Estimated by a model fitted to DFT

Compound & Symmetry & System & Theory & Result \\
\hline
zinc-blende CdTe & - & hydrogen–bromine complex (H$_{i}$–Br$_{Te}$) & surrogate DFT-HSE06 & E$_{bind}$ (Br$_{Te}^{+1}$ + H$_{i}^{+1}$ → (Br$_{Te}$–H$_{i}$)$^{+2}$, energy released on pairing) -0.04 eV \\
α-Al$_2$O$_3$ & R$\bar{3}$c, #167 & hafnium–arsenic complex (Hf$_{Al}$–As$_{Al}$) & ML-DFT-HSE06 & E$_{bind}$ (Fermi level at the conduction band minimum, energy released on pairing) 1.49 eV \\
zinc-blende GaAs & F$\bar{4}$3m, #216 & vacancy–tungsten complex (V$_{Ga}$–W$_{Ga}$) & ML-estimated DFT-HSE06 & E$_{bind}$ (W$_{Ga}^{+1}$ + V$_{Ga}^{-3}$ → (W$_{Ga}$–V$_{Ga}$)$^{-2}$, energy released on pairing) 1.08 eV \\
c-BN & - & carbon–arsenic complex (C$_{i}$–As$_{N}$) & ML-DFT-HSE06 & E$_{bind}$ (neutral defects, energy released on pairing) 0.96 eV \\